Surrogate-model predictions

With ML-r2SCAN+rVV10, we obtain for P2_1/c TaON(100) deposited on Immm Rb2PtS2(001) a work per unit area to separate the interface into two free surfaces of 0.64 J m⁻².
With ML-r2SCAN+rVV10, we obtain for P6322 Ni3N(0001) on Fd-3m LuRh2(111) a work per unit area to separate the interface into two free surfaces of 4.31 J m⁻².
With ML-r2SCAN+rVV10, we obtain for P6_3/mmc Tm(10-10) deposited on Pca2_1 ZrO2(100) (remark: this method failed a lab check: work of separation) a work per unit area to separate the interface into two free surfaces of 2.29 J m⁻².
Calculations on Fm-3m PtSn2(110) deposited on I-42d CuAlSe2(110) with ML-r2SCAN+rVV10 (remark: this method failed a lab check: work of separation) yield a work per unit area to separate the interface into two free surfaces of 0.61 J m⁻².
With ML-r2SCAN+rVV10, we obtain for F-43m AlP(111)A deposited on P-3m1 CaMg2Sb2(0001) a work per unit area to separate the interface into two free surfaces of 1.16 J m⁻².
With ML-r2SCAN+rVV10, we obtain for Pnnm CuSe2(010) deposited on P-3m1 Ag2BaS2(0001) (remark: this method failed a lab check: work of separation) a work per unit area to separate the interface into two free surfaces of 0.56 J m⁻².
With ML-r2SCAN+rVV10, we obtain for Fm-3m VH2(111) deposited on Pm-3m Ni3Si(111) a work per unit area to separate the interface into two free surfaces of 2.78 J m⁻².
Calculations on P6/mmm LaZn5(0001) deposited on Im-3m Cr(111) with ML-r2SCAN+rVV10 yield a work per unit area to separate the interface into two free surfaces of 3.22 J m⁻².